crystal, space group, functional, modulus of elasticity in shear [GPa]
Ca₂TaPO₇, #8, ML-DFT-r2SCAN, 43.5
La₆Mn₄In₇Ge₇, #123, ML-DFT-r2SCAN, 42.4
Sr₅TaNb₂O₁₁, #74, ML-DFT-r2SCAN, 75
Hf8TaTlGa2C6Bi2, R-3m, ML-DFT-r2SCAN, 63
Sr₃HfTa₄O₁₅, #7, ML-DFT-r2SCAN, 84
Ni3VSe3S, R3m, ML-DFT-r2SCAN, 23.3
BeAg2SiSe3S, Cm, ML-r2SCAN+rVV10, 20.1
Se2OP, R-3m, ML-DFT-r2SCAN, 11.9